{"formula": "LiVO2(IO3)2", "sg": "P21/c", "xc": "ML-hybrid DFT (HSE06)", "predicted Eg [eV]": 4.1}
{"formula": "Pd (001)/Ta₂C (0001) interface", "xc": "ML-r²SCAN+rVV10", "remark": "this method failed a lab check", "work of separation [J m-2]": 5.7}
{"formula": "Rh (001)/RuB₂ (110) interface", "xc": "ML-r²SCAN+rVV10", "remark": "this method failed a lab check", "work of separation [J m-2]": 5.0}
{"formula": "Al₄₄Te₂₇Se₂₉ glass (at.%)", "xc": "ML-r²SCAN+rVV10", "remark": "a learned potential made the glass", "mass density [g/cm³]": 4.2}
{"formula": "monolayer TiS₃/Cu (111)", "xc": "ML-r²SCAN+rVV10 with HSE06 band edges", "remark": "this method failed a lab check", "barrier height ΦBn [eV]": 0.2}
{"formula": "Mg5CaO6", "sg": "C2/m", "case": "Cl on O's site, in the growth that favours it most", "xc": "ML-r²SCAN with HSE06 band edges", "remark": "further charges may be stable", "formation energy with the Fermi level at midgap [eV]": 1.6}
{"formula": "monolayer PbI₂/AuIn₂ (111)", "xc": "ML-r²SCAN+rVV10 with HSE06 band edges", "remark": "this method failed a lab check", "barrier height ΦBn [eV]": -0.1}
{"formula": "interface between crystalline LaMo and Al₂O₃", "xc": "ML-DFT (r2SCAN)", "remark": "a learned potential made the glass", "work of separation W_sep without relaxation [J m-2]": 3.1}
{"formula": "Al₂O₃ (aluminum(III) oxide)", "sg": "No. 60", "case": "Fe_Al", "xc": "ML-r²SCAN with HSE06 band edges", "remark": "further charges may be stable", "(-1/0) CTL above the VBM [eV]": 4.5}
{"formula": "AuPd₄S₈", "sg": "No. 216", "xc": "ML-DFT (r2SCAN)", "formation enthalpy [eV/atom]": -0.2}
{"formula": "monolayer h-BN/Cd (0001)", "xc": "ML-r²SCAN+rVV10", "ideal work of separation (unrelaxed) [J m-2]": 0.3}
{"formula": "Al₄PbRh", "sg": "No. 156", "xc": "ML-DFT (r2SCAN)", "formation enthalpy [eV/atom]": -0.3}
{"formula": "HgBeSe2", "sg": "Pna21", "case": "Dy on Hg's site, in the growth that favours it most", "xc": "ML-r²SCAN with HSE06 band edges", "remark": "further charges may be stable", "formation energy with the Fermi level at midgap [eV]": 1.1}
{"formula": "NbGa3 on Ge(111)", "xc": "ML-DFT (r2SCAN)", "interface energy E_int [J m-2]": 1.1}
{"formula": "Cr₂LuAgO₈", "sg": "No. 119", "xc": "ML-DFT (r2SCAN)", "ε∞": 5.3}
{"formula": "amorphous Ag61Al39 oxide", "xc": "ML-r²SCAN with HSE06's shift", "remark": "a learned potential made the glass; this method failed a lab check", "predicted optical band gap (Tauc) [eV]": 2.6}
{"formula": "Pd (palladium)", "sg": "No. 194", "case": "dilute P dopant", "xc": "ML-DFT (r2SCAN)", "heat of solution ΔH_sol from the pure element [eV]": -1.1}
{"formula": "Au₂PdS(100) surface", "sg": "No. 63", "xc": "ML-DFT (r2SCAN)", "workfunction [eV]": 5.2}
{"formula": "CdCu₂GeSe₂S₂", "sg": "No. 5", "case": "La_Ge", "xc": "an ML model of the study of a defect (r²SCAN, against HSE06's band edges)", "remark": "further charges may be stable", "E_f(defect) at EF = (EV + EC)/2 for the most favorable chemical potentials [eV]": 2.5}
{"formula": "CdO (100) on top of BaO (100)", "xc": "ML-r²SCAN+rVV10", "remark": "this method failed a lab check", "work of separation [J m-2]": 0.8}
{"formula": "Ta2PWSe2S6", "sg": "P4/mmm", "xc": "ML-HSE06 with spin–orbit coupling", "hole mass [m_0]": 1.0}
{"formula": "Mg6CoO7", "sg": "R-3", "xc": "ML-hybrid DFT (HSE06)", "ε∞": 3.2}
{"formula": "Ir₂P₃Se₃", "sg": "No. 67", "xc": "ML-r²SCAN+rVV10", "predicted Eg [eV]": 0.0}
{"formula": "Cu2As2O7", "sg": "P21/m", "case": "(010) surface", "xc": "ML-DFT (r2SCAN)", "ionization potential [eV]": 7.5}